At the ML-r2SCAN+rVV10 with HSE06 band edges level, the PtP$_2$ (100) (Pa$\bar{3}$)/InGaO$_3$ (11$\bar{2}$0) (P6$_3$/mmc) heterointerface shows a valence band discontinuity ΔE$_v$ (positive if higher in the film) of 2.69 eV.

According to ML-r2SCAN+rVV10 with HSE06 band edges, P42/mnm SnO2(110) on Ia-3 Y2O3(110) has a valence band discontinuity ΔE$_v$ (positive if higher in the film) of -0.76 eV.

At the ML-r2SCAN+rVV10 with HSE06 band edges level, Fm-3m TbN(100) on I-42d SiO2(100) (remark: 4f levels left out) shows a valence band discontinuity ΔE$_v$ (positive if higher in the film) of 3.74 eV.

According to ML-r2SCAN+rVV10 with HSE06 band edges, R-3m RbHoO2(10-14) on Fm-3m BaO(100) (remark: 4f levels left out) has a valence band discontinuity ΔE$_v$ (positive if higher in the film) of -0.69 eV.

At the ML-r2SCAN+rVV10 with HSE06 band edges level, Fm-3m MgSe(100) on Pnma Sr2Ge(001) shows a valence band discontinuity ΔE$_v$ (positive if higher in the film) of -2.21 eV.

At the ML-r2SCAN+rVV10 with HSE06 band edges level, the ZnSe (110) (F$\bar{4}$3m)/AlSb (110) (F$\bar{4}$3m) heterointerface shows a valence band discontinuity ΔE$_v$ (positive if higher in the film) of -1.19 eV.

At the ML-r2SCAN+rVV10 with HSE06 band edges level, Ia-3d Y3Al5O12(110) on Pnma SrY2O4(001), fit 2 shows a valence band discontinuity ΔE$_v$ (positive if higher in the film) of -0.68 eV.

At the ML-r2SCAN+rVV10 with HSE06 band edges level, the CuCl (110) (F$\bar{4}$3m)/La$_2$Zr$_2$O$_7$ (110) (Fd$\bar{3}$m) heterointerface shows a valence band discontinuity ΔE$_v$ (positive if higher in the film) of 2.27 eV.

According to ML-r2SCAN+rVV10 with HSE06 band edges, the YNiBi (110) (F$\bar{4}$3m)/ZnSiAs$_2$ (110) (I$\bar{4}$2d) heterointerface has a valence band discontinuity ΔE$_v$ (positive if higher in the film) of 0.61 eV.

According to ML-r2SCAN+rVV10 with HSE06 band edges, the Si$_3$Ge (110) (P$\bar{4}$m2) [diamond structure (100)]/ZnGa$_2$O$_4$ (100) (Fd$\bar{3}$m) heterointerface has a valence band discontinuity ΔE$_v$ (positive if higher in the film) of 3.52 eV.

At the ML-r2SCAN+rVV10 with HSE06 band edges level, the AlGaAs$_2$ (100) (P$\bar{4}$m2) [zincblende (110)]/Ca$_2$V$_2$O$_7$ (100) (P$\bar{1}$) heterointerface, fit 2 shows a valence band discontinuity ΔE$_v$ (positive if higher in the film) of 3.64 eV.

According to ML-r2SCAN+rVV10 with HSE06 band edges, the CdTe (110) (F$\bar{4}$3m)/MgGeN$_2$ (120) (Pna2$_1$) heterointerface has a valence band discontinuity ΔE$_v$ (positive if higher in the film) of 1.26 eV.

According to ML-r2SCAN+rVV10 with HSE06 band edges, the AlInAs$_2$ (112) (P$\bar{4}$m2) [zincblende (110)]/Sr$_2$In$_2$O$_5$ (100) (Ima2) heterointerface, fit 2 has a valence band discontinuity ΔE$_v$ (positive if higher in the film) of 0.87 eV.

According to ML-r2SCAN+rVV10 with HSE06 band edges, the AlAs (110) (F$\bar{4}$3m)/KHoS$_2$ (0001) (R$\bar{3}$m) heterointerface (remark: 4f levels left out) has a valence band discontinuity ΔE$_v$ (positive if higher in the film) of -1.35 eV.

According to ML-r2SCAN+rVV10 with HSE06 band edges, P-4m2 CdZnTe2(100) [zincblende (110)] on P4/nmm PrSF(001) (remark: 4f levels left out) has a valence band discontinuity ΔE$_v$ (positive if higher in the film) of 1.71 eV.

At the ML-r2SCAN+rVV10 with HSE06 band edges level, Fd-3m Si(100) on R-3m Ba3As2O8(01-12), fit 2 shows a valence band discontinuity ΔE$_v$ (positive if higher in the film) of 4.06 eV.

At the ML-r2SCAN+rVV10 with HSE06 band edges level, the CdAs$_2$ (100) (I4$_1$22)/SnSb$_2$Te$_4$ (0001) (R$\bar{3}$m) heterointerface shows a valence band discontinuity ΔE$_v$ (positive if higher in the film) of 0.06 eV.

At the ML-r2SCAN+rVV10 with HSE06 band edges level, F-43m TiCoSb(100) on P21/m Zn3Mo2O9(001) shows a valence band discontinuity ΔE$_v$ (positive if higher in the film) of 2.53 eV.

According to ML-r2SCAN+rVV10 with HSE06 band edges, Pnma YCrO3(100) on F-43m BN(110) has a valence band discontinuity ΔE$_v$ (positive if higher in the film) of -0.89 eV.

At the ML-r2SCAN+rVV10 with HSE06 band edges level, the LaYO$_3$ (100) (Pnma)/SnO$_2$ (110) (P4$_2$/mnm) heterointerface shows a valence band discontinuity ΔE$_v$ (positive if higher in the film) of 0.37 eV.

At the ML-r2SCAN+rVV10 with HSE06 band edges level, the CaSnO$_3$ (100) (Pnma)/PbSe (110) (Fm$\bar{3}$m) heterointerface shows a valence band discontinuity ΔE$_v$ (positive if higher in the film) of -3.16 eV.

At the ML-r2SCAN+rVV10 with HSE06 band edges level, the Cs$_2$PtC$_2$ (10$\bar{1}$0) (P$\bar{3}$m1)/ZnTe (110) (F$\bar{4}$3m) heterointerface shows a valence band discontinuity ΔE$_v$ (positive if higher in the film) of 2.17 eV.

At the ML-r2SCAN+rVV10 with HSE06 band edges level, P63/mmc WSe2(0001) on R-3 ZnGeO3(0001), fit 2 shows a valence band discontinuity ΔE$_v$ (positive if higher in the film) of 2.02 eV.

At the ML-r2SCAN+rVV10 with HSE06 band edges level, R-3m Sr2NBr(10-14) on I4/mmm Sr2TiO4(001) shows a valence band discontinuity ΔE$_v$ (positive if higher in the film) of 1.80 eV.